Compound  Method  Remark  Work of adhesion (at most twice the metal's surface energy) [J/m²]
interface between W (110) and ZnF2 (100)  ML-r2SCAN+rVV10  this method failed a lab check  1.29
interface between Pd (111) and VB (101)  ML-r2SCAN+rVV10  this method failed a lab check  3.68
Rh(111) on MoO2(010) (tugarinovite structure)  ML-r2SCAN+rVV10  this method failed a lab check  1.77
interface between Al3Sc (111) and Ta3N5 (011)  ML-r2SCAN+rVV10  this method failed a lab check  1.59
Ag(001) on AlN(11−20) (wurtzite structure)  ML-r2SCAN+rVV10  this method failed a lab check  1.24
Pb(111) on Ti2N(111) (anti-rutile structure)  ML-r2SCAN+rVV10  this method failed a lab check  0.93
interface between Ce (001) and MgTiO3 (10−14)  ML-r2SCAN+rVV10  this method failed a lab check  1.70
interface between In (101) and BaWO4 (101)  ML-r2SCAN+rVV10  this method failed a lab check  0.387
interface between Sr (001) and NaF (001)  ML-r2SCAN+rVV10  this method failed a lab check  0.275
interface between Ca (111) and ZrSi (210)  ML-r2SCAN+rVV10  this method failed a lab check  1.11
Sr(001) on B-ended HfB2(0001) (aluminium diboride structure)  ML-r2SCAN+rVV10  this method failed a lab check  0.85
interface between AgMg (110) and ThO2 (110)  ML-r2SCAN+rVV10  this method failed a lab check  1.09
interface between Sc (0001) and N-terminated tungsten carbide-structured TaN (10−12)  ML-r2SCAN+rVV10  this method failed a lab check  3.04
interface between Cu (111) and Hf-terminated HfB2 (0001)  ML-r2SCAN+rVV10  this method failed a lab check  3.74
interface between CoAl (110) and MoN (0001)  ML-r2SCAN+rVV10  this method failed a lab check  3.44
TiN(001) on LiNbO3(11−20) (lithium niobate structure)  ML-r2SCAN+rVV10  this method failed a lab check  1.57